# Learned estimates of DFT results for real and hypothetical materials (not calculations)

ML-r²SCAN gives the V_N⁰ defect in Ba₂HfReN₅ (Cmcm) (N-rich regime) an energy of formation of 1.9 eV.
ML-r2SCAN+rVV10 predicts that R-3 Y6WO12(10-11) on P4/mmm Ca3BN3(110) (remark: this method failed a lab check) has a work of separation of 1.5 J/m².
ML-r²SCAN gives yttrium oxyselenide (P-3m1) a low-frequency dielectric constant of 13.
ML-r2SCAN+rVV10 predicts that a film of Nb(110) on ZnAl₂O₄(001) (remark: this method failed a lab check) has a work of separation of 1.4 J/m².
ML-r2SCAN+rVV10 predicts that Tl2SrUS4 (P2/m) has a CBM effective mass of 3 m_0.
ML-r2SCAN with HSE06 band edges predicts that ZrNi₂Ga deposited on AlGaN₂(0001) (remark: this method failed a lab check) has a Schottky barrier to the conduction band of 1.4 eV.
ML-r²SCAN predicts that a-Al₂O₃–Sc₂O₃–La₂O₃–SiO₂ (55.6 mol% Al₂O₃, 18.5 mol% Sc₂O₃, 11.1 mol% La₂O₃, 14.8 mol% SiO₂) (remark: a learned potential made the glass) has a predicted band gap E_g including band-tail states of 4.2 eV.
ML-r2SCAN+rVV10 with HSE06 band edges predicts that a film of Ta(110) on GaPO₄(01−12) has a Schottky barrier to the conduction band of 2.3 eV.